Crystal  Space group  System  Functional  Median phonon mean free path for heat conduction [nm]
LaBO<sub>3</sub> (lanthanum borate)  Pna2<sub>1</sub>  at T = 300 K  ML-DFT-r2SCAN  25
YAsOSe<sub>2</sub>  P4/nmm  at T = 300 K  ML-r2SCAN+rVV10  9
LaY<sub>3</sub>S<sub>6</sub>  P2<sub>1</sub>/m  at T = 300 K  ML-r2SCAN+rVV10  37
FrSmP<sub>2</sub>Te<sub>6</sub>  P2<sub>1</sub>  at T = 300 K  ML-DFT-r2SCAN  17
RhSCl  I4<sub>1</sub>/a  at T = 300 K  ML-r2SCAN+rVV10  64
MgInAsS  R3m  at T = 300 K  ML-r2SCAN+rVV10  114
Ba2Cu(VO4)2  C2/m  at 300 K  ML-DFT-r2SCAN  14
SrCo(CO<sub>3</sub>)<sub>2</sub>  P-3m1  at T = 300 K  ML-r2SCAN+U  8
RhPTe  P2<sub>1</sub>3  at T = 300 K  ML-DFT-r2SCAN  141
CaAcLa3Si3O13  Cc  at 300 K  ML-DFT-r2SCAN  18
ordered In<sub>0.25</sub>Al<sub>0.75</sub>P  P-43m  at T = 300 K  ML-r2SCAN+rVV10  251
MgBa<sub>3</sub>Se<sub>4</sub>  P-4m2  at T = 300 K  ML-r2SCAN+rVV10  20